Estimated by a model fitted to DFT

orthorhombic HfSi2(010) covered by hexagonal Mo2GaC(0001)
functional: ML-r2SCAN+rVV10
work of interfacial separation: 5.22 J/m²